A fitted model's guesses for real and hypothetical materials (not calculations)

* Ti4CrGa15Fe3Co3 (space group Pm): ML-DFT-PBEsol Young's modulus (Y) 195 GPa
* Ge3Ta2O8 (space group I41/a): ML-r2SCAN+U Young's modulus (Y) 102 GPa
* H₈LiNbO₈P₂ (space group #47): ML-r2SCAN+rVV10 Young's modulus (Y) 33.4 GPa
* B₂CaFe₃ (space group #189): ML-DFT (r2SCAN) Young's modulus (Y) 199 GPa
* Al₂FeIr₄Ni (space group #8): ML-DFT (r2SCAN) Young's modulus (Y) 291 GPa
* CuRhF5 (space group C2/c): ML-DFT (r2SCAN) Young's modulus (Y) 55 GPa
* AlRu₂W (space group #225): ML-DFT (r2SCAN) Young's modulus (Y) 316 GPa
* Ba₂O₄Pt (space group #12): ML-DFT (r2SCAN) Young's modulus (Y) 104 GPa
* Cr3Mo4SO24 (space group Cc): ML-r2SCAN+U+rVV10 Young's modulus (Y) 45.9 GPa
* Cu₃Ga₂La (space group #55): ML-DFT (r2SCAN) Young's modulus (Y) 125 GPa
* Rb2Mo2O7 (space group P-1): ML-DFT (r2SCAN) Young's modulus (Y) 33.8 GPa
* Al₂InOs₂ (space group #139): ML-DFT (r2SCAN) Young's modulus (Y) 231 GPa
* Br₃ClN₄Ti₄ (space group #99): ML-DFT (r2SCAN) Young's modulus (Y) 59 GPa
* CsSbTeZn (space group #29): ML-DFT (r2SCAN) Young's modulus (Y) 29.8 GPa
* As₂O₈SrV (space group #12): ML-r2SCAN+U Young's modulus (Y) 109 GPa
* Mn₂Ni₃Pd₂Sr₁₂ (space group #1): ML-DFT (r2SCAN) Young's modulus (Y) 29.5 GPa